These calculated values have been blurred a little, so none is exact

wurtzite GaN [P6₃mc], Li(Ga); approximate HSE06; transition level above valence band (-1/-2) 0.6 eV